According to ML-r2SCAN, Mg3RhV [Cmcm] has an imaginary part of the interband dielectric function at 5 eV of 5.24.
At the ML-r2SCAN shifted to the HSE06 gap level, RaBiO2Br [Cmcm] shows an estimated excess of the optical onset over the energy gap of 0.428 eV.